| Crystal | Space group | Theory | Remark | Estimated volume deformation potential of the band gap aV [eV] |
|---|---|---|---|---|
| BaIn4Cu4Si3Te4S8 | R3c, #161 | ML-DFT-r2SCAN | - | 0.36 |
| Cs2CoS2 | Ibam, #72 | ML-r²SCAN+rVV10 | - | 0.99 |
| ordered CaYNiTe0.5Se1.5S | P1, #1 | ML-DFT-r2SCAN | - | 1.18 |
| SrRu(NdO3)2 | R-3 | ML-DFT-r2SCAN | 4f levels left out | 0.33 |
| PdPS | Pbca, #61 | ML-DFT-r2SCAN | - | 2.62 |
| RbN3 | I4/mcm, #140 | ML-DFT-r2SCAN | - | -1.05 |
| Ho3FeO6 | Cmc21 | ML-r²SCAN+U | 4f levels left out | 1.17 |
| CuAl2VN4 | I-42m, #121 | ML-DFT-r2SCAN | - | -0.89 |
| SrB3NiCoO8 | Pm, #6 | ML-r²SCAN+U | - | -0.91 |
| Na2CdSi10H18O10 | P-1, #2 | ML-r²SCAN+rVV10 | - | 1.06 |
| AlFeCu2O5 | P-1, #2 | ML-r²SCAN+U | - | 0.29 |
| Sr9Ge4O | I4/m | ML-DFT-r2SCAN | - | 0.28 |
| B5H9N2NaO6 | P-1, #2 | ML-r²SCAN+rVV10 | - | -2.89 |
| Ni2GaV3(PO4)6 | P1, #1 | ML-r²SCAN+U | - | 0.53 |
| C6H6V2O4 | Pc, #7 | ML-r²SCAN+rVV10 | - | 0.55 |
| Co3Nb(PO4)4 | Pm, #6 | ML-r²SCAN+U | - | 0.94 |
| ordered CuBTe0.25Se1.75 | P1, #1 | ML-r²SCAN+rVV10 | - | 0.60 |
| GaF3 | Cmcm, #63 | ML-DFT-r2SCAN | - | -4.65 |
| CsSeH | P2_1/m, #11 | ML-r²SCAN+rVV10 | - | -1.56 |
| NaSmP4O12 | C2/c | ML-DFT-r2SCAN | 4f levels left out | -3.84 |
| C7H13BrO2S2 | P2_1, #4 | ML-r²SCAN+rVV10 | - | 0.45 |
| (SF3)(BF4) | P2_13, #198 | ML-DFT-r2SCAN | - | -0.66 |
| Sc4Ti3O12 | R-3 | ML-r²SCAN+U | - | -1.97 |